Estimates from a network trained on simulations.

| Crystal | Symmetry | Method | Bulk modulus [GPa] |
|---|---|---|---|
| La₃Tl₃SnS₇ | R3̄m, no. 166 | ML-r²SCAN+rVV10 | 45.2 |
| Ca2Zn8Si | Amm2 | ML-r2SCAN | 67 |
| Zr2Pd7AlP3 | I-4m2 | ML-r2SCAN | 174 |
| Zr₂Pd₆BAs | R3̄m, no. 166 | ML-r2SCAN | 167 |
| MnCoPd₆ | P4/mmm, no. 123 | ML-r2SCAN | 172 |
| Ca7Si2CO13 | C2 | ML-r2SCAN | 100 |
| FeGaRh₂O₆ | R3, no. 146 | ML-r²SCAN+U | 232 |
| BaB₄ | I4/mmm, no. 139 | ML-r²SCAN+rVV10 | 91 |
| Hf₄MnFe₃BRu₃ | P3̄m1, no. 164 | ML-r2SCAN | 181 |
| Nb3AlC2 | R3m | ML-r2SCAN | 211 |
| MnSbS2I | C2/m | ML-r²SCAN+rVV10 | 39.7 |
| Zn2CdMo3O12 | P4122 | ML-r²SCAN+rVV10 | 82 |
| ZrRh₂Zn₂₀ | Fd3̄m, no. 227 | ML-r2SCAN | 116 |
| MgCdZnO3 | P63mc | ML-r2SCAN | 127 |
| Dy₇Ni₂Au₄Se₂S₂ | P4/nmm, no. 129 | ML-r²SCAN+rVV10 | 94 |
| CaScPd | Pnma | ML-r²SCAN+rVV10 | 57 |